Estimates for ideal, clean interfaces

BaTiO3 (010) [Amm2]/SrCl2 (110) [Fm-3m] by estimated r²SCAN+rVV10 => work of interfacial separation 0.86 J/m²
NdSe (100) [Fm-3m]/InI (010) [Cmcm] by estimated r²SCAN+rVV10 (remark: this method failed a lab check: work of separation) => work of interfacial separation 0.75 J/m²
Ir4Si5 (001) [P21/m]/PdCoO2 (01-12) [R-3m] by estimated r²SCAN+rVV10 => work of interfacial separation 2.88 J/m²
TiAlN2 (001) [P4/mmm] [rock salt (100)]/TiSe (10-10) [P63/mmc] by estimated r²SCAN+rVV10 => work of interfacial separation 1 J/m²
Mo (110) [Im-3m]/CaMg2Bi2 (0001) [P-3m1] by estimated r²SCAN+rVV10 (remark: this method failed a lab check: work of separation) => work of interfacial separation 1.89 J/m²
LuMg (100) [Pm-3m]/Ag (110) [Fm-3m] by estimated r²SCAN+rVV10 => work of interfacial separation 2.79 J/m²
CdSe (0001)B [P63mc]/InP (111)B [F-43m] by estimated r²SCAN+rVV10 => work of interfacial separation 1.07 J/m²
HfTe5 (021) [Cmcm]/CsAgO (101) [I4/m] by estimated r²SCAN+rVV10 (remark: this method failed a lab check: work of separation) => work of interfacial separation 0.39 J/m²
Pnma MoO3(100) on P-43m Cu3TaSe4(110) by estimated r²SCAN+rVV10 => work of interfacial separation 0.43 J/m²
K2S (110) [Fm-3m]/ZrO2 (100) [Pca21] by estimated r²SCAN+rVV10 => work of interfacial separation 0.83 J/m²
HoMg (110) [Pm-3m]/BaSnF6 (11-20) [R-3] by estimated r²SCAN+rVV10 (remark: this method failed a lab check: work of separation) => work of interfacial separation 3.31 J/m²
V8N (110) [P42/mnm]/InN (10-10) [P63mc] by estimated r²SCAN+rVV10 (remark: this method failed a lab check: work of separation) => work of interfacial separation 3.47 J/m²